Estimates, from a fitted model

Each compound, then its ML-estimated lattice parameter c [Angstrom]
Al3 As5 Be3 (#167): 13.50
Al12 Ta1 (#139): 6.60
CaNa0.093Cu1.767P2 (#139): 12.11
Bi1 F6 Tl1 (#148): 11.20
B2 Hf2 Os5 Sn1 (#127): 3.593
Cl4 N1 O1 Ru1 Sb1 (#176): 8.71
Sc2AsCo5B2 (P4/mbm): 3.717
K2AgPdF5 (P4/mbm): 6.57
Br1 Li1 O3 (#160): 7.48
V1.1Se0.3Te1.7 (#164): 9.77
MgSi0.25Ge0.75O3 (R-3): 12.21
Er2Ni1.78In0.6Si0.4 (#127): 4.513
LaCoGe1.8Si1.2 (#107): 9.86
Tb2.16Gd0.24Al (#139): 8.81
Ge1 Sm1 Zr1 (#139): 10.34
Bi2 Fe1 Se4 (#166): 25.57
In1 Lu1 Si1 (#191): 6.45
SrFe2As1.4P0.6 (#139): 12.94
Pb1 Pt2 Y2 (#127): 3.693
Si1 Tm1 V1 (#129): 8.38
Ba1 H12 P2 (#115): 6.63
Ta2Fe4SiNi (I4/mcm): 8.53
LaSb0.44As1.56Au0.947 (#129): 11.59
Ge3 Rh1 (#136): 8.18
Au1 C1 Pt2 (#194): 8.21
Eu1 Ge1 In1 (#194): 8.71
CsCu2.25Ag0.75S2 (P-3m1): 7.96
Ge3 Li1 Tb5 (#193): 6.40
Ti1 Y1 (#123): 5.81
Mg3 Rb2 (#139): 21.98
Gd1 Ni4 Sn6 (#121): 10.33
Ge2 Hf3 Sn1 (#194): 10.14